Q: What does ML-DFT (r2SCAN) give for Zr8Sn3RuRh2 in P1?
A: The minimum plasma energy ħω_p is 1.57 eV.

Task: estimate the ML-DFT (r2SCAN) result for tetragonal Tm2Ru in I4/mcm, tetragonal.
Answer: volume-normalized absorption cross section of a small nanosphere in water (700–1350 nm) 5.40 μm²/μm³

Task: estimate the ML-r2SCAN+rVV10 result for FrYS2 in R-3m.
Answer: AU 0.61

Q: What does ML-r2SCAN+rVV10 give for rhombohedral YOF(01-12)/hexagonal Co(0001)?
A: The minimum atom–atom distance between film and substrate is 2.02 Å.

Q: What does ML-DFT (r2SCAN) give for Sc5Ga2Sn in I4/mcm?
A: The reflectivity at 633 nm is 51.2 %.

Task: estimate the ML-DFT (r2SCAN) result for orthorhombic CaGa2Al in Cmcm, orthorhombic.
Answer: lowest plasmon energy 13.3 eV

Q: What does ML-hybrid DFT (HSE06) give for rhombohedral SbAsSe3 in R3m, rhombohedral?
A: The estimated band gap with SOC is 0.46 eV.

Q: What does ML-DFT (LDA) give for hexagonal Zr5Th3N in P63/mcm, hexagonal?
A: The magnetic moment per atom is 0.000 μB/atom.

Q: What does ML-hybrid DFT (HSE06) give for GaLaO3 in P21/m?
A: The optical refractive index is 1.87.

Q: What does ML-r2SCAN+rVV10 give for a Ni(111)/B-terminated aluminium diboride-type AlB2(10−14) stack (remark: this method failed a lab check)?
A: The work of adhesion (limited to the metal's work of cohesion) is 3.86 J m⁻².

Task: estimate the ML-DFT (r2SCAN) result for cubic TaMnSnGa in F-43m, cubic.
Answer: vibrational Helmholtz free energy at 50 K 27.4 meV/atom

Task: estimate the ML-r2SCAN+rVV10 result for rhombohedral Bi(01-15)/cubic Rb2SnCl6(111).
Answer: interface dipole potential step ΔV -0.27 eV

Task: estimate the ML-DFT (r2SCAN) result for rhombohedral TiSrBiCrO6 in R3, rhombohedral.
Answer: hole polaron stabilization energy 229 meV

Q: What does ML-r2SCAN shifted to the HSE06 gap give for K2Ni3S3O in Amm2?
A: The optical constant n at 589 nm is 2.63.

Task: estimate the ML-DFT (r2SCAN) result for rhombohedral Zn2Sn2As3P in R3, rhombohedral.
Answer: r2SCAN-calculated gap in the absence of spin-orbit effects 0.60 eV

Q: What does ML-DFT (r2SCAN) give for GaGdPt4 in P6mm?
A: The lowest energy among non-FM spin configurations, referenced to FM is 2 meV per magnetic atom.